A fitted model's guesses for known or invented materials (not simulated directly):

Formula & Space group & Theory & Largest clamped film e31f [C/m²] \\
\hline
triclinic CrAl$_{7}$Te$_{18}$ & No. 1 & ML-r2SCAN+rVV10 and PBEsol+U & 0.212 \\